A fitted model's guesses for possibly hypothetical materials

We ran an ML model of a dielectric-dependent hybrid with spin–orbit coupling on the interface of Sr0.5Pb0.5Zr0.5Hf0.5O3 with CaZr0.75Sn0.25O3 grown on LaInO3(001) (remark: this method failed a lab check) and found that its electron barrier from the first layer into the second is 0.59 eV.
When the interface of β-(Al0.75Ga0.25)2O3 with β-Al0.5In0.5GaO3 grown on β-Al1.25Ga0.75O3(010) is calculated with an ML model of a dielectric-dependent hybrid with spin–orbit coupling (remark: this method failed a lab check), the electron barrier from the first layer into the second is -1.79 eV.
When the interface of β-(Al0.25Ga0.75)2O3 with β-Al0.75In0.5Ga0.75O3 grown on β-In0.25Ga1.75O3(001) is calculated with an ML model of a dielectric-dependent hybrid with spin–orbit coupling (remark: this method failed a lab check), the electron barrier from the first layer into the second is -0.20 eV.
We ran an ML model of a dielectric-dependent hybrid with spin–orbit coupling on the interface of PbSnO3 with LaAl0.5Ga0.5O3 grown on PrScO3(001) (remark: this method failed a lab check) and found that its electron barrier from the first layer into the second is 1.75 eV.
We ran an ML model of a dielectric-dependent hybrid with spin–orbit coupling on the interface of La0.5Bi0.5ScO3 with Na0.5Ag0.5TaO3 grown on Ba0.5Ca0.5ZrO3(001) (remark: this method failed a lab check) and found that its electron barrier from the first layer into the second is -0.59 eV.
We ran an ML model of a dielectric-dependent hybrid with spin–orbit coupling on the interface of β-(In0.125Ga0.875)2O3 with β-Al0.25In0.25Ga1.5O3 grown on β-Al0.5Ga1.5O3(001) (remark: this method failed a lab check) and found that its electron barrier from the first layer into the second is 0.18 eV.
When the interface of Ba0.5Sr0.5ZrO3 with SrTiO3 grown on SrZr0.5Sn0.5O3(001) is calculated with an ML model of a dielectric-dependent hybrid with spin–orbit coupling (remark: this method failed a lab check), the electron barrier from the first layer into the second is -1.48 eV.
When LaGaO3/SrHfO3 on YInO3(001) is calculated with an ML model of a dielectric-dependent hybrid with spin–orbit coupling (remark: this method failed a lab check), the electron barrier from the first layer into the second is 0.52 eV.